Rough figures, taken from calculations and perturbed at random.

With exchange and correlation described by approximate DFT (r2SCAN), the energy of segregation from the germanium interior to the interface for substitutional B on the Ge site at the GaAs/Ge(001) interface (1.55×10¹⁴ per cm²) is 0.00 eV.
According to approximate HSE06+SOC, the barrier height for electrons going from GaAs to ZnS<sub>0.625</sub>Te<sub>0.375</sub> for the gallium arsenide/ZnTe<sub>0.375</sub>S<sub>0.625</sub> interface, strained to GaAs (110) (remark: this method failed a lab check: barrier for electrons) equals 0.29 eV.
The binding energy E<sub>b</sub> for neutral pair from neutral constituents (energy released on pairing) that approximate hybrid DFT (HSE06) assigns to a vacancy adjacent to Mg at a substitutional site in C (Fd-3m) is about 8.87 eV.
The predicted binding energy E<sub>b</sub> for neutral pair from neutral constituents (energy released on pairing) for the C vacancy adjacent to a substitutional vanadium impurity at the Si site in 4H-SiC, using approximate hybrid DFT (HSE06), is about 2.17 eV.
The short answer is that the approximate r2SCAN+rVV10 with HSE06 band edges barrier height for electrons going from Sb<sub>2</sub>TeSe<sub>2</sub> to BaSnF<sub>6</sub> for Sb<sub>2</sub>TeSe<sub>2</sub>(0001) [R3m] covered by barium hexafluorostannate (11-20) [R-3] is 1.11 eV.
For O vacancy in α-Al2O3 (R-3c), the metastable transition level ε(−1/−2) measured from the VBM at the approximate PBE0 level of theory is about 7.79 eV.
Note on a substitutional Li impurity at the Mg site adjacent to a substitutional B impurity at the Mg site in magnesium oxide MgO: binding energy E<sub>b</sub> for neutral pair from neutral constituents (energy released on pairing) with approximate hybrid DFT (HSE06) is about 6.33 eV.
In the approximate DFT (r2SCAN) description of O migration by the vacancy mechanism in AlN (P63mc, wurtzite, on N's site, paired with a vacancy of N, charge +2) (remark: The guest and the vacancy have formal charges of one sign, so they may repel, and be kept together only by the definition), the upper-bound estimate of the three-dimensional migration energy barrier is 4.7 eV.
The transition level ε(−2/−3) measured down from the CBM that approximate hybrid DFT (HSE06) assigns to the Al vacancy adjacent to a substitutional Zr impurity at the Al site in aluminum nitride AlN (remark: at or just beyond a band edge in HSE06) is about 0.1 eV.
For a system consisting of S on O's site next to interstitial N in monoclinic HfO2 (P21/c) (remark: S_O–N_i(+8) may not be converged; S_O–N_i(+6) may not be converged; S_O–N_i can rearrange into a lower defect; a level of S_O–N_i may be missing), the approximate DFT (r2SCAN) transition level ε(+8/+6) measured from the VBM is -0.62 eV.
Turning to interstitial H adjacent to a substitutional Ag impurity at the Zn site in zinc oxide ZnO, the approximate hybrid DFT (HSE06) binding energy E<sub>b</sub> for E<sub>F</sub> at the VBM (energy released on pairing) amounts to 0.45 eV.
Density functional theory with approximate r2SCAN+rVV10 puts the ideal work of separation for the YZn(100) [Pm-3m]/HgCdTe<sub>2</sub>(100) [P-4m2] [zincblende (110)] interface (remark: this method failed a lab check: work of separation) at 2.79 J m-2.
Property: barrier height for electrons going from SiC to BiFeO<sub>3</sub>; system: silicon carbide (110) [F-43m] covered by bismuth ferrite (11-20) [R3c]; approximate r2SCAN+rVV10 with HSE06 band edges value: -0.1 eV.
Within approximate hybrid DFT (HSE06), the binding energy E<sub>b</sub> for Al<sub>Ga</sub> (q = 0) + N<sub>O</sub> (q = +3) -> (Al<sub>Ga</sub>–N<sub>O</sub>) (q = +3) (energy released on pairing) for a substitutional N impurity at the O site adjacent to a substitutional Al impurity at the Ga site in beta-Ga<sub>2</sub>O<sub>3</sub> (remark: Al_Ga–N_O(+3) has rearranged away from the named sites) comes to about 0.01 eV.
Approximate hybrid DFT (HSE06) highest saddle-point energy for solute jumps for Li migration by the vacancy mechanism in ZnSe (F-43m, zinc-blende, on Zn's site, paired with a vacancy of Zn, charge -3) (remark: The guest and the vacancy have formal charges of one sign, so they may repel, and be kept together only by the definition): 0.21 eV.
The approximate hybrid DFT (HSE06) result for the binding energy E<sub>b</sub> for neutral pair from neutral constituents (energy released on pairing) of a substitutional In impurity at the Zn site adjacent to a substitutional Ga impurity at the Zn site in zinc oxide ZnO is -0.50 eV.
